Task: estimate the ML-r²SCAN result for Na2InCrS4 in No. 82.
Answer: maximum ω_LO(Γ) 377 cm⁻¹

Task: estimate the ML-r²SCAN result for Ba3Mg2Zn10B10S30 in P212121.
Answer: maximum ω_LO(Γ) 839 cm⁻¹

Task: estimate the ML-r²SCAN+rVV10 result for Li2ZnSnSe4 in No. 19.
Answer: maximum ω_LO(Γ) 370 cm⁻¹

Task: estimate the ML-r²SCAN result for BiAlS3 in No. 6.
Answer: maximum ω_LO(Γ) 470 cm⁻¹

Task: estimate the ML-r²SCAN result for KNaLiInF6 in No. 162.
Answer: maximum ω_LO(Γ) 536 cm⁻¹

Task: estimate the ML-r²SCAN result for ZnBeS2 in I-42d.
Answer: maximum ω_LO(Γ) 601 cm⁻¹

Task: estimate the ML-r²SCAN result for Sr5Cu2O8 in No. 139.
Answer: maximum ω_LO(Γ) 622 cm⁻¹

Q: What does ML-r²SCAN+rVV10 give for CdSe in P63mc?
A: The maximum ω_LO(Γ) is 206 cm⁻¹.

Q: What does ML-r²SCAN+rVV10 give for SrCa8Sb6 in R-3?
A: The maximum ω_LO(Γ) is 226 cm⁻¹.

Task: estimate the ML-r²SCAN result for Na2MgSn4GeO11 in Pmn21.
Answer: maximum ω_LO(Γ) 784 cm⁻¹

Q: What does ML-r²SCAN give for DyCd4B5O13 in No. 149?
A: The maximum ω_LO(Γ) is 1427 cm⁻¹.

Q: What does ML-r²SCAN+rVV10 give for Cd3In2Te6 in No. 146?
A: The maximum ω_LO(Γ) is 185 cm⁻¹.

Task: estimate the ML-r²SCAN+rVV10 result for Re4Br8Cl7F in Cmce.
Answer: maximum ω_LO(Γ) 516 cm⁻¹

Q: What does ML-r²SCAN give for Zn4MgSe4S in No. 44?
A: The maximum ω_LO(Γ) is 352 cm⁻¹.

Task: estimate the ML-r²SCAN result for potassium hydride in No. 225.
Answer: maximum ω_LO(Γ) 780 cm⁻¹

Task: estimate the ML-r²SCAN result for Cr3Nb2WO12 in I41md.
Answer: maximum ω_LO(Γ) 840 cm⁻¹